# Machine-learning estimates

[ML-DFT-HSE06] monoclinic AgRu(SO4)2(001) surface (space group #12), from the bulk band edges: ionization potential (IP) = 5.9 eV
[ML-DFT-HSE06] trigonal CaPdTeO6(10-12) surface (space group #163), from the bulk band edges: ionization potential (IP) = 8.4 eV
[ML-DFT-r2SCAN] monoclinic CuZn(SeO4)2(100) surface (space group #14), from the bulk band edges: ionization potential (IP) = 8.5 eV
[ML-DFT-HSE06] Rb3La2CeO6 (space group C2/m), (31-2) surface, from the bulk band edges: ionization potential (IP) = 2.6 eV
[ML-DFT-HSE06] rhombohedral GeMnO3(10-17) surface (space group #148), from the bulk band edges: ionization potential (IP) = 6.7 eV
[ML-r2SCAN+rVV10] monoclinic N2H2F3CsO4S(100) surface (space group #14), from the bulk band edges: ionization potential (IP) = 7.1 eV
[ML-DFT-HSE06] monoclinic SrLaAgO3(011) surface (space group #11), from the bulk band edges: ionization potential (IP) = 4.7 eV
[ML-DFT-HSE06] hexagonal ZnS(10-10) surface (space group #181), from the bulk band edges: ionization potential (IP) = 6.5 eV
[ML-DFT-HSE06] Ca2CuC6O6N6 (space group R-3), (0001) surface, from the bulk band edges: ionization potential (IP) = 7.6 eV
[ML-DFT-HSE06] Sr2FeO3F (space group P4/nmm), (001) surface, from the bulk band edges: ionization potential (IP) = 4.7 eV
[ML-r2SCAN+U] tetragonal CrNbO4(1110) surface (space group #119), from the bulk band edges: ionization potential (IP) = 6.1 eV
[ML-DFT-HSE06] Mg3ZnSeS3 (space group P42/mnm), (110) surface, from the bulk band edges: ionization potential (IP) = 6.8 eV